Compound, Symmetry, Case, Theory, Surface energy [J/m2]
SiO4SF2(203), "P-42_1m, No. 113", -, ML-r²SCAN+rVV10, 0.27
Sr2Ag, I4/mmm, (110) surface, ML-r2SCAN, 0.44